{"formula": "NdBiO₂Br₂", "sg": "P4mm, #99", "xc": "ML-DFT-r2SCAN", "electronic part of the relative permittivity (εel)": 5.24}